Surrogate-model predictions

| Crystal | Symmetry | Case | Functional | Remark | Result |
|---|---|---|---|---|---|
| Hf0.5Zr0.5O2 in hafnia's polar orthorhombic form, with Hf and Zr in alternate (001) planes | - | Li_Zr-Li_i pair | estimated HSE06 | shallow levels aren't counted | transition level above valence band (+2/+1) 0.45 eV |
| monoclinic HfO2 | - | Mg on Hf's site next to interstitial Fe | ML-estimated HSE06 | shallow levels aren't counted | ε(0/-1) − E_V 3.02 eV |
| alpha-GaN | - | Zn_Ga-Cl_i pair | ML-estimated HSE06 | shallow levels aren't counted | transition level above valence band (+1/0) 0.02 eV |
| wurtzite AlN | P63mc | nearest-neighbor pair of a Ni_i interstitial and Sc on the Al site | surrogate HSE06 | shallow levels aren't counted | (0/-1) level measured from the valence band maximum 5.3 eV |
| α-Al2O3 | - | substitutional Ga on the Al sublattice next to Nb on the Al site | ML-estimated HSE06 | shallow levels aren't counted | 0/-1 ionization level above the VBM 6.87 eV |
| 3C-SiC | - | S_C-H_i pair | estimated HSE06 | shallow levels aren't counted | position of the +3/+1 level above the VBM 0.58 eV |